Surrogate-model predictions

With ML-predicted r²SCAN+rVV10, we obtain for a film of Nb$_{3}$B$_{2}$(100) on Yb(111) a work of separation per unit area of 2.33 J/m^2. With ML-predicted r²SCAN+rVV10, we obtain for a film of TbAs(100) on Ti(10-10) a work of separation per unit area of 2.62 J/m^2. With ML-predicted r²SCAN+rVV10, we obtain for a film of Ta(110) on Lu$_{2}$Si$_{2}$O$_{7}$(010) (remark: this method failed a lab check: work of separation) a work of separation per unit area of 1.51 J/m^2. Calculations on a film of LaNi$_{2}$(100) on TiSi(110) with ML-predicted r²SCAN+rVV10 yield a work of separation per unit area of 3.08 J/m^2. Calculations on a film of RbSmO$_{2}$(0001) on MgO$_{2}$H$_{2}$(0001) with ML-predicted r²SCAN+rVV10 yield a work of separation per unit area of 0.17 J/m^2. With ML-predicted r²SCAN+rVV10, we obtain for a film of Ag$_{3}$Sn(001) on AlO$_{2}$H(100) (remark: this method failed a lab check: work of separation) a work of separation per unit area of 0.31 J/m^2. Calculations on a film of HfB$_{2}$(11-20) on SrZnO$_{2}$(100) with ML-predicted r²SCAN+rVV10 (remark: this method failed a lab check: work of separation) yield a work of separation per unit area of 2.66 J/m^2. With ML-predicted r²SCAN+rVV10, we obtain for a film of SrCO$_{3}$(101) on SrSb$_{2}$O$_{6}$(10-12) a work of separation per unit area of 1.14 J/m^2. Calculations on P-6m2 ZrTe(10-10) on P4/nmm BiOI(001) with ML-predicted r²SCAN+rVV10 (remark: this method failed a lab check: work of separation) yield a work of separation per unit area of 0.24 J/m^2. With ML-predicted r²SCAN+rVV10, we obtain for a film of Cu$_{3}$TaTe$_{4}$(110) on Cu$_{2}$CdSiTe$_{4}$(110) a work of separation per unit area of 0.56 J/m^2. Calculations on P63mc ZnO(11-20) on Fddd BaAu2P4(001) with ML-predicted r²SCAN+rVV10 yield a work of separation per unit area of 1.09 J/m^2. With ML-predicted r²SCAN+rVV10, we obtain for a film of TaAs(001) on HfN(100) a work of separation per unit area of 2.03 J/m^2. With ML-predicted r²SCAN+rVV10, we obtain for a film of NbB(010) on AuZn(100) a work of separation per unit area of 4.49 J/m^2. Calculations on a film of VB$_{2}$(10-11) on RbLuSe$_{2}$(0001) with ML-predicted r²SCAN+rVV10 (remark: this method failed a lab check: work of separation) yield a work of separation per unit area of 0.44 J/m^2. With ML-predicted r²SCAN+rVV10, we obtain for a film of Mo$_{3}$Si(111) on Cu(100) a work of separation per unit area of 3.53 J/m^2. Calculations on Rh(001) on an YF$_{3}$(111) substrate with ML-predicted r²SCAN+rVV10 (remark: this method failed a lab check: a work of adhesion's change between two substrates) yield an interface separation energy of 0.74 J/m^2. Calculations on a film of Co$_{2}$B(211) on TaO$_{2}$(110) with ML-predicted r²SCAN+rVV10 yield a work of separation per unit area of 1.99 J/m^2. Calculations on a film of LuIr$_{2}$(111) on Pt$_{2}$Si(101) with ML-predicted r²SCAN+rVV10 yield a work of separation per unit area of 3.51 J/m^2. With ML-predicted r²SCAN+rVV10, we obtain for a film of Si$_{2}$N$_{2}$O(110) on InBO$_{3}$(10-11) a work of separation per unit area of 1.7 J/m^2. Calculations on a film of TmAu(100) on Sr$_{2}$NI(0001) with ML-predicted r²SCAN+rVV10 (remark: this method failed a lab check: work of separation) yield a work of separation per unit area of 0.73 J/m^2. With ML-predicted r²SCAN+rVV10, we obtain for a film of Pd$_{4}$S(100) on Sn(100) a work of separation per unit area of 2.76 J/m^2. With ML-predicted r²SCAN+rVV10, we obtain for C2/m Ni3Sn4(100) on P63/mmc Zr(10-11) a work of separation per unit area of 3.46 J/m^2. Calculations on Ce(111) on a MgSiN$_{2}$(100) substrate with ML-predicted r²SCAN+rVV10 (remark: this method failed its lab check) yield an interface separation energy of 2.26 J/m^2. With ML-predicted r²SCAN+rVV10, we obtain for a film of Ti$_{3}$B$_{4}$(001) on TmMg(110) a work of separation per unit area of 2.58 J/m^2.